Product: EuNiPr2S5 (I4/mcm)
ML-estimated a-axis lattice constant: 0.69 nm